Estimates, from a fitted model

Columns: ML-estimated melting temperature T_m [K]; ML-estimated thermal conductivity κ [W/(m K)]
Hf-Al compound Hf5Al3 1997 10.1
Rb2ZnF4 958 1.81
zinc fluoride (ZnF) (P63mc) 778 5.3
ordered SiSe1.5S0.5 844 3.61
lithium neodymium telluride (LiNdTe2) 1540 1.37
In-Ni compound In2Ni7 1374 17.9
zinc cesium antimonide (Zn4CsSb3) 932 1.37
strontium tantalum oxide (Sr4Ta2O9) 2226 2.30
EuMgGe4Se10 999 0.83
R-3m Bi4Si 551 8.4
IrGeTe 1584 9.4
Tl6Ru 641 8.1
LaO2 2513 6.0
cesium technetium iodide (Cs2TcI6) 885 0.54
Fm-3m Ag3Br6Tb 761 0.273
K3SbS3 920 1.06
FYb2 1344 2.00
cobalt tin chloride (Co2SnCl8) 570 1.22
thulium indium oxide (TmInO3) 2344 9.9
aluminum copper mercury sulfide (AlCuHg2S4) 1254 0.95
sodium indium chloride (Na3InCl6) 800 1.09
Cs6TbCo3Br6Cl9 853 0.61
BeGeP2 1633 56
CrAg(NbS3)2 1460 1.66
rubidium neodymium bromide (Rb2NdBr5) (Pnma) 904 0.489
GdS0.808Se0.202O0.015 2458 12.8
yttrium titanium antimonide (Y3Ti6Sb11) 1534 9.2
technetium cesium oxide (TcCsO4) 816 1.55
BrCl5 189 0.97
Ca2Rb7 395 30.9
Cs6NaAlTc2F18 938 0.87
Ni-Tl compound NiTl 1100 35.9